Machine-learning estimates:

When Ta2FeRuAs2 (space group Pm) is calculated with ML-r²SCAN, the Debye sound velocity v$_{D}$ is 3.23 km/s.

When CaCuHf$_{2}$ (space group Cmcm) is calculated with ML-r²SCAN, the mass per unit volume is 8.37 g cm⁻³.